A fitted model's guesses for real and hypothetical materials

Formula & Space group & System & Method & Remark & Result \\
\hline
GaSrC & C2/m, monoclinic & neutral carbon-site vacancy (V$_{\mathrm{C}}$), carbon-rich environment & ML-r2SCAN & - & defect formation energy 2.03 eV \\
glassy Se$_{0.59}$S$_{0.41}$ & - & - & ML-HSE06 & a learned potential made the glass & predicted gap without tail states 2.60 eV \\
InAgTeS & Cc, monoclinic & manganese incorporated on the indium sublattice (Mn$_{\mathrm{In}}$) & ML-HSE06 & further charges may be stable & transition level above valence band (+1/0) 0.01 eV \\
Y$_x$Bi$_{1-x}$ScO$_3$ (x = 0.5)–SrHf$_x$Ti$_{1-x}$O$_3$ (x = 0.25) heterointerface on LaAl$_{0.25}$Sc$_{0.75}$O$_3$(001) & - & - & an ML model of a dielectric-dependent hybrid+SOC & this method failed a lab check & hole barrier from the first layer into the second 0.78 eV \\
Ta & Im$\bar{3}$m, cubic & cobalt dissolved at low concentration & ML-r2SCAN & - & heat of solution from its element 0.29 eV \\
MgTe$_2$ & Pa$\bar{3}$, cubic & iodine incorporated on the tellurium sublattice (I$_{\mathrm{Te}}$) & ML-HSE06 & further charges may be stable & transition level above valence band (+1/0) 0.55 eV \\
BaY$_3$SiAgC$_2$ & P$\bar{4}$m2, tetragonal & (100) surface plane & ML-r2SCAN & - & surface energy 0.81 J/m² \\
LaMn4S8 & R-3m & (01-15) surface & ML-RPBE & - & adsorption energy of H by RPBE -0.05 eV \\